Compound  Space group  Theory  dE_g/dP [meV/GPa]
RaHF5  C2/m  ML-r2SCAN  -19
Pb1 S1 Sb4 Te6  P3̄m1  ML-r2SCAN+rVV10  -123
Bi2PbLaO6  R3  ML-r2SCAN  -10
Ce2VGePO8  Cmm2  ML-r2SCAN+U  -19
Au2 Mg1 O4  P1̄  ML-r2SCAN  11
Sr2AlO3F  P4/nmm  ML-r2SCAN  39
Ga1 S4 Sr1 Y1  P2₁/m  ML-r2SCAN  -54
Al1 F6 Hg1 Tl1  Imma  ML-r2SCAN  -7
Ag1 O2 Sc1  P6₃/mmc  ML-r2SCAN  11
Sb2 Se5  C2/m  ML-r2SCAN+rVV10  -95
N5 Sc1 Sr6  P6₃/mcm  ML-r2SCAN  11
LiTaO(P2O7)  P21/c  ML-r2SCAN  20
CuIn4AlSe8  P-42m  ML-r2SCAN+rVV10  56
Cl1 Gd1 O3 Se1  Pnma  ML-r2SCAN  14
Ag2 Pb1 Se2  P3̄m1  ML-r2SCAN+rVV10  19
B6 Ga1 O18 Sr6 Y1  R3̄  ML-r2SCAN  82